Surrogate-model predictions for possibly hypothetical materials:

According to an ML model of a dielectric-dependent hybrid + spin-orbit coupling, Sr0.5Pb0.5SnO3/LaAl0.5Y0.5O3 on La0.5Bi0.5LuO3(001) (remark: this method failed a lab check) has an Ec(LaAl0.5Y0.5O3) - Ec(Sr0.5Pb0.5SnO3) of 2.98 eV.

According to ML-r²SCAN+rVV10, a-As19Se39S42 (at.%) (remark: a learned potential made the glass) has a dens. of 3.39 g/cc.